Surrogate-model predictions

At the ML-estimated r2SCAN+rVV10 level, P-4m2 Ga2AsP(001) [zincblende (100)] on F-43m YNiSb(100) shows a work per unit area to separate the interface into two free surfaces of 1.53 J m⁻².

According to ML-estimated r2SCAN+rVV10, the Sb(0001)/LaZn(110) interface has a work per unit area to separate the interface into two free surfaces of 1.27 J m⁻².

At the ML-estimated r2SCAN+rVV10 level, the In4Te3(010)/HfPdSn(100) interface shows a work per unit area to separate the interface into two free surfaces of 1.02 J m⁻².

At the ML-estimated r2SCAN+rVV10 level, the Sb2Te2Se(0001)/MgCl2(0001) interface shows a work per unit area to separate the interface into two free surfaces of 0.18 J m⁻².

According to ML-estimated r2SCAN+rVV10, the ScB2(11-20)/Bi2TeO6(010) interface (remark: this method failed a lab check: work of separation) has a work per unit area to separate the interface into two free surfaces of 4.15 J m⁻².

At the ML-estimated r2SCAN+rVV10 level, the YRh2(100)/LuRh2(100) interface shows a work per unit area to separate the interface into two free surfaces of 4.69 J m⁻².

At the ML-estimated r2SCAN+rVV10 level, the Ge(100)/InGaP2(001) [zincblende (100)] interface shows a work per unit area to separate the interface into two free surfaces of 1.7 J m⁻².

At the ML-estimated r2SCAN+rVV10 level, Rh(111)/HfGeO4(001) (remark: this method failed a lab check: a work of adhesion's change between two substrates) shows a reversible work per unit area to separate the interface into two free surfaces of 1.28 J m⁻².

At the ML-estimated r2SCAN+rVV10 level, the Zr(10-11)/GaSe(0001) [P6_3/mmc] interface (remark: this method failed a lab check: work of separation) shows a work per unit area to separate the interface into two free surfaces of 1.64 J m⁻².

According to ML-estimated r2SCAN+rVV10, the Cu(111)/Ni3B(001) interface has a work per unit area to separate the interface into two free surfaces of 3.87 J m⁻².

According to ML-estimated r2SCAN+rVV10, the InGaSb2(100) [zincblende (110)]/MgF2(100) interface has a work per unit area to separate the interface into two free surfaces of 0.22 J m⁻².

According to ML-estimated r2SCAN+rVV10, the BaNb4O6(001)/Rh(100) interface has a work per unit area to separate the interface into two free surfaces of 2.18 J m⁻².